Surrogate-model predictions

{"formula": "P-31m Ta2N(11-2-1) on Cmcm HfSi2(001)", "xc": "ML-r2SCAN+rVV10", "ideal work of separation [J/m2]": 4.06}